Task: estimate the ML-r2SCAN+rVV10 result for SnTaTe3 (Cm).
Answer: compression modulus 32.7 GPa

Q: What does ML-r2SCAN+rVV10 give for Zr4YK6Se10 (R-3m, #166)?
A: The compression modulus is 48.6 GPa.

Q: What does ML-r2SCAN meta-GGA give for Y2In8W4O9 (P-6m2)?
A: The compression modulus is 102 GPa.

Task: estimate the ML-r2SCAN meta-GGA result for Sn2MoNb (Cmmm, #65).
Answer: compression modulus 130 GPa

Task: estimate the ML-r2SCAN meta-GGA result for Lu2Ba3O6 (P42/ncm, #138).
Answer: compression modulus 91 GPa

Task: estimate the ML-r2SCAN+U result for RuNiZnTe4 (C2/m, #12).
Answer: compression modulus 70 GPa

Task: estimate the ML-r2SCAN meta-GGA result for AgPt2Rh (Cmmm, #65).
Answer: compression modulus 220 GPa

Q: What does ML-r2SCAN meta-GGA give for Ga4RhNiY2 (Amm2, #38)?
A: The compression modulus is 104 GPa.